None of the values below was calculated or measured; each is a machine-learned estimate of what the named method would yield. Some random noise has been added.

ML-DFT-HSE06 pair binding energy for neutral defects (> 0 is attractive) for a pair made of Cu in an interstitial position and an O interstitial in sinoite (Si2N2O): 3.4 eV.
Note that the ML-DFT-HSE06 pairing energy (positive = bound) for neutral defects for As on Ge's site next to interstitial Ta in zinc-blende SiGe (F-43m, an ordered alloy) is 0.37 eV.
In this work, the segregation energy (dopant energy at the best interface site minus that inside the semiconductor) for an interface between Li and Ge (110) containing an interstitial N atom (remark: an idealized interface) at the ML-DFT-r2SCAN level is -3.1 eV.
[ML-DFT-HSE06] The full dissociation energy (cost of separating the cluster into a vacancy and individual dopants, all neutral) for a vacancy whose nearest neighbours include one N and two Be in Si (silicon) is 5.2 eV.
ML-DFT-r2SCAN | Bi occupying one Ge site sitting between the Os film and the Ge (110) surface (remark: an idealized interface) | segregation energy per atom (most stable interface position minus a position inside the semiconductor) | about -1.3 eV
In this work, the binding energy of the complex for neutral pair from neutral constituents (energy cost of separating the pair) for Mo on Al's site next to interstitial Mn in zinc-blende AlAs (F-43m) at the ML-DFT-HSE06 level is 2.14 eV.
This section concerns a single Sn atom replacing Si placed at the Y-on-Si (110) interface (remark: an idealized interface), whose interface segregation energy (referenced to the dopant inside the semiconductor, negative if the best interface site attracts it) in ML-DFT-r2SCAN is about -0.3 eV.
[ML-DFT-r2SCAN] The film-substrate work of separation (including relaxation, with the impurity remaining on the surface where it is more stable) for the Ni (111)/SnO2 (100) stack with 5.8e14 O atoms per square centimetre between the layers (remark: not checked against measurements) is 0.7 J/m2.
